Surrogate-model predictions

Compound  Space group  System  Functional  Remark  Result
molybdenite (molybdenum(IV) sulfide)  P6_3/mmc  pair made of the K interstitial and a Zn dopant on a Mo site  ML-DFT-HSE06  shallow levels aren't counted  trap level Et − Ev (0/-1) 0.23 eV
zinc-blende Si0.5Ge0.5  -  pair made of a Ga dopant on a Ge site and an Au dopant on a Si site, compositionally ordered alloy  ML-predicted DFT-HSE06  -  binding energy of the complex (Au_{Si}^{-1} + Ga_{Ge}^{-1} -> (Au_{Si}–Ga_{Ge})^{-2}, positive if bound) -0.05 eV
zinc-blende ZnS  F-43m  pair made of a Ca dopant on a Zn site and a C dopant on a S site  ML-predicted DFT-HSE06  -  binding energy of the complex (C_{S}^{0} + Ca_{Zn}^{0} -> (C_{S}–Ca_{Zn})^{0}, positive if bound) 0.5 eV
4H-carborundum  -  V_{Si}-mediated S_{Si} diffusion, 1- charge state  ML-predicted DFT-HSE06  -  migration barrier 5.1 eV